Approximate values from a learned model for materials that may not exist (not calculations)

ML-HSE06 predicts that amorphous Ge16As36S48 (remark: a learned potential made the glass) has a predicted energy gap excluding band tails of 2.44 eV.
ML-r2SCAN+D3 predicts that amorphous As42Ge17Te21Se20 (remark: a learned potential made the glass) has a predicted energy gap excluding band tails of 1.24 eV.
ML-HSE06 predicts that amorphous Ge30Si19Te51 (remark: a learned potential made the glass) has a predicted energy gap excluding band tails of 1.42 eV.
ML-HSE06 gives amorphous Al0.55Si0.36Sr0.09O1.23N0.27 (remark: a learned potential made the glass) a predicted band gap Eg including band-tail states of 4.45 eV.
ML-r2SCAN+D3 predicts that amorphous Ga10Ge50Sb5S35 (remark: a learned potential made the glass) has a predicted energy gap excluding band tails of 1.39 eV.
ML-r²SCAN predicts that amorphous (GeO2)0.837(Ta2O5)0.11(Y2O3)0.052 (remark: a learned potential made the glass) has a predicted band gap Eg including band-tail states of 3.80 eV.
ML-r²SCAN gives amorphous Si44Ti33Al23 oxide (remark: a learned potential made the glass) a predicted band gap Eg including band-tail states of 3.08 eV.
ML-HSE06 predicts that amorphous Si87Mg13 oxynitride with 23% N (remark: a learned potential made the glass) has a predicted band gap Eg including band-tail states of 4.73 eV.